A fitted model's guesses for materials that may not exist

With ML-HSE06+D3, we obtain for CdZnO2HF (R-3m, #166) an enthalpy of formation of -1.50 eV atom⁻¹.